# Output of a DFT surrogate for real and hypothetical materials

At the ML-r²SCAN+rVV10 with HSE06 band edges level, a rhombohedral Y<sub>2</sub>C (0001) contact on cubic ZnS (110) (remark: this method failed a lab check) shows an electron barrier of 0.80 eV.
At the ML-r²SCAN+rVV10 with HSE06 band edges level, a hexagonal HfB<sub>2</sub> (0001) contact on trigonal HfSe<sub>2</sub> (0001) (remark: this method failed a lab check) shows an electron barrier of 0.09 eV.
According to ML-r²SCAN+rVV10 with HSE06 band edges, P-6m2 WN(10-10) on Fm-3m NaCl(100), fit 2 (remark: this method failed a lab check) has an electron barrier of 4.05 eV.
At the ML-r²SCAN+rVV10 with HSE06 band edges level, Fm-3m Pb(111) on P-4m2 AlInP2(100) [zincblende (110)] (remark: this method failed a lab check) shows an electron barrier of 1.18 eV.
According to ML-r²SCAN+rVV10 with HSE06 band edges, a cubic Au (110) contact on cubic LiAlSi (110) (remark: this method failed a lab check) has an electron barrier of 0.27 eV.
According to ML-r²SCAN+rVV10 with HSE06 band edges, a tetragonal Ta<sub>5</sub>Si<sub>3</sub> (110) contact on cubic BaSe (100) (remark: this method failed a lab check) has an electron barrier of 0.18 eV.
At the ML-r²SCAN+rVV10 with HSE06 band edges level, a tetragonal Hf<sub>2</sub>Ge (101) contact on orthorhombic InOF (100) (remark: this method failed a lab check) shows an electron barrier of -0.47 eV.
At the ML-r²SCAN+rVV10 with HSE06 band edges level, an orthorhombic MoGe<sub>2</sub> (001) contact on cubic Ag<sub>2</sub>O (110) (remark: this method failed a lab check) shows an electron barrier of 0.06 eV.
According to ML-r²SCAN+rVV10 with HSE06 band edges, a monoclinic ZrTe<sub>3</sub> (101) contact on tetragonal InGaP<sub>2</sub> (112) [zincblende (110)] (remark: this method failed a lab check) has an electron barrier of 1.09 eV.
At the ML-r²SCAN+rVV10 with HSE06 band edges level, a tetragonal CoSn<sub>2</sub> (101) contact on tetragonal GeO<sub>2</sub> (100) (remark: this method failed a lab check) shows an electron barrier of -0.13 eV.
According to ML-r²SCAN+rVV10 with HSE06 band edges, a tetragonal CoPt (101) contact on cubic BaS (100) (remark: this method failed a lab check) has an electron barrier of 0.70 eV.
According to ML-r²SCAN+rVV10 with HSE06 band edges, Fm-3m DyH2(111) on Fdd2 Sr3P4(010) (remark: this method failed a lab check; 4f levels left out) has an electron barrier of 0.28 eV.
At the ML-r²SCAN+rVV10 with HSE06 band edges level, Pm-3m Fe4N(110) on I-42d ZnSiAs2(110) (remark: this method failed a lab check) shows an electron barrier of 1.13 eV.
According to ML-r²SCAN+rVV10 with HSE06 band edges, P42/mnm MoO2(001) on P3121 GaAsO4(01-12) (remark: this method failed a lab check) has an electron barrier of 1.34 eV.
According to ML-r²SCAN+rVV10 with HSE06 band edges, a tetragonal In (001) contact on cubic BaO (100) (remark: this method failed a lab check) has an electron barrier of 0.62 eV.
According to ML-r²SCAN+rVV10 with HSE06 band edges, a cubic Ag (100) contact on orthorhombic GeS (100) (remark: this method failed a lab check) has an electron barrier of 0.65 eV.